Surrogate-model predictions

Si-I, defect pair of interstitial Cr and interstitial H by surrogate HSE06 (remark: shallow levels aren't counted) → transition level above valence band (+1/0) 0.24 eV
θ-Al2O3, defect pair of Zn at the Al position and interstitial Co by ML-predicted HSE06 → binding energy (positive if they attract) (Zn_Al(-1) + Co_i(0) → Zn_Al–Co_i(-1)) 0.43 eV
monoclinic Ga2O3, defect pair of W at the Ga position and Zr at the Ga position by ML-estimated HSE06 → binding energy (positive if they attract) (between neutral defects) 0.08 eV
beta-SiC, defect pair of As at the C position and a vacancy on the C sublattice by ML-predicted HSE06 → binding energy (positive if they attract) (Fermi level at the conduction band's bottom) 1.21 eV
wurtzite AlN (space group P6_3mc), defect pair of Ba at the Al position and Mn at the Al position by ML-HSE06 → binding energy (positive if they attract) (Ba_Al(-1) + Mn_Al(-1) → Ba_Al–Mn_Al(-2)) -0.42 eV
cubic ZnTe (space group F-43m), Pt_i diffusion, zinc-blende, neutral by ML-predicted r2SCAN → migration barrier 0.58 eV
monoclinic HfZrO4 (space group Pc), defect pair of Li at the Zr position and Sc at the Zr position, alloy with ordered site occupancy by ML-HSE06 → binding energy (positive if they attract) (Li_Zr(0) + Sc_Zr(-1) → Li_Zr–Sc_Zr(-1)) 0.6 eV
tetragonal ZrSiO4 (space group I4_1/amd), Ta_i diffusion, zircon-type, +5 charge state by ML-r2SCAN → migration barrier 1.08 eV
MgO (space group Fm-3m), B migration by the interstitial mechanism, rock-salt, charge +1 by estimated HSE06 → migration barrier 2.01 eV
TaN (space group P-6m2), Hf migration by the vacancy mechanism, WC-type, on N's site, paired with a vacancy of N by ML-estimated r2SCAN → migration barrier 4.9 eV
diamond-cubic Ge (space group Fd-3m), defect pair of substitutional Si and interstitial Na by ML-estimated HSE06 → binding energy (positive if they attract) (between neutral defects) -0.01 eV
alpha-quartz SiO2 (space group P3_221), defect pair of Hf at the Si position and Se at the O position by surrogate HSE06 → binding energy (positive if they attract) (between neutral defects) 0.08 eV
h-BN, defect pair of Zn at the B position and interstitial Cl by surrogate HSE06 → binding energy (positive if they attract) (Zn_B(-1) + Cl_i(+1) → Zn_B–Cl_i(0)) 2.03 eV
cubic diamond (C), defect pair of substitutional vanadium and interstitial vanadium by estimated HSE06 (remark: shallow levels aren't counted) → transition level below conduction band (+2/+1) 4.08 eV
wurtzite GaN (space group P63mc), Li on Ga's site next to Se on N's site by ML-HSE06 → binding energy (positive if they attract) (Li_Ga(-2) + Se_N(+1) → Li_Ga–Se_N(-1)) 1.75 eV
cubic CaF2 (space group Fm-3m), defect pair of C at the F position and Cd at the Ca position by estimated HSE06 → binding energy (positive if they attract) (C_F(-2) + Cd_Ca(0) → C_F–Cd_Ca(-2)) 1.36 eV